Compound, Symmetry, System, Method, Remark, Result
intermetallic Ti4TaOs(0 0 1) surface, #12, -, ML-DFT-r2SCAN, -, surface formation energy 2.3 J/m²
Rb3YF6 (rubidium yttrium fluoride), #14, -, ML-PBE0, -, ΔH_f -3.4 eV atom⁻¹
AlGaSb (12.5% Al)–GaSb heterointerface (substrate: ZnTe(110)), -, -, ML-HSE06 with spin–orbit coupling, this method failed a lab check, CBO (second layer relative to the first layer) -0.1 eV
silicon aluminum magnesium yttrium oxide glass (Si0.32Al0.29Mg0.24Y0.15O1.54), -, -, ML-r²SCAN+rVV10, a learned potential made the glass, elastic modulus (E) 106 GPa
GaSe monolayer on an Au(100) electrode, -, -, ML-r²SCAN+rVV10, -, W_ad (unrelaxed) 0.6 J/m²
CoPt(100) [P4/mmm]/YSi2(11-20) [P6/mmm] interface, -, -, ML-r²SCAN+rVV10, this method failed a lab check, interface separation energy 4.0 J/m²
Ba2NdReO6 (barium neodymium rhenium oxide), #146, (01-12) slab, ML-DFT-r2SCAN, -, surface formation energy 0.9 J/m²
intermetallic SrEuHg4, #191, -, ML-DFT-r2SCAN, -, room-temperature resistivity 38 μΩ cm
AlP(110) [F-43m]/ScPtSb(100) [F-43m] interface, -, -, ML-r²SCAN+rVV10, this method failed a lab check, interface separation energy 1.2 J/m²
Sr6HfO8, Fm-3m, interstitial Hf, ML-r²SCAN with HSE06 band edges, further charges may be stable, (-1/0) charge transition level above the VBM 5.1 eV
intermetallic Ba2CaZn6, #191, -, ML-DFT-r2SCAN, -, ω_p 4.4 eV
GaAsSb (81.25% Sb)–InAlAs (25% In) heterointerface (substrate: GaAs0.8125P0.1875(001)), -, -, ML-HSE06 with spin–orbit coupling, this method failed a lab check, VBO (first layer relative to the second layer) 1.3 eV
Ra2HfZrO6, Fm-3m, -, "ML-r²SCAN, quasi-harmonic to first order", -, mean linear thermal expansion coefficient at room temperature from r2SCAN 7 ppm/K
Mo with Mn in solid solution (500 K), -, -, ML-DFT-r2SCAN, -, GB segregation free energy -0.4 eV
V2Te3, C2/m, -, ML-r²SCAN+rVV10, -, shear modulus 27 GPa
AgPdSbAs3, Pnma, -, ML-DFT-HSE06, -, estimated bandgap 0.0 eV
Cs3MnCl5, I4/mcm, (100) surface, ML-DFT-r2SCAN, -, ionization potential 5.6 eV
Ba(110) on a Pd2Si(11−21) substrate, -, -, ML-r²SCAN+rVV10, this method failed a lab check, work of interfacial separation per unit area 2.1 J/m²
KEu2O2N, P-6m2, (0001) surface, ML-DFT-r2SCAN, -, work function Φ 1.7 eV
strontium gallium yttrium oxide glass (Sr0.52Ga0.36Y0.12O1.24), -, -, an ML model of a learned potential, -, ρ_mass 4.4 g/cm3
amorphous Bi42Lu35Ni23 oxide, -, -, ML-r²SCAN+rVV10, a learned potential made the glass, mass density ρ_m 8.5 g/cm3
Li8SbO6, #2, -, ML-DFT-r2SCAN, -, CBM effective mass 2.2 m_e
Hf3Mn3GaSi8 (hafnium manganese gallium silicide), #166, -, ML-DFT-r2SCAN, without LO-TO splitting, highest phonon wavenumber at q = 0 (without LO–TO splitting) 433 1/cm
InS(101) [Pnnm] contacted by Nb6C5(021) [C2/m], -, -, ML-r²SCAN+rVV10 with HSE06 band edges, this method failed a lab check, n-type barrier height 0.5 eV